Values estimated by a neural network for possibly hypothetical materials (not simulated directly)

With ML-r²SCAN, we obtain for Mg2CO (C2/c, #15) an unscreened plasma frequency of 2.83 eV.